Compound, Space group, Functional, Result
Zr2Ca2Hf5Bi10 (0 1 -1) surface, "P-1, No. 2", ML-r2SCAN meta-GGA, surface energy 0.56 J/m2
monolayer α-In2Se3 (tetrahedral indium down) on a titanium nitride (100) electrode, -, ML-r2SCAN+rVV10, unrelaxed work of separation 0.57 J/m²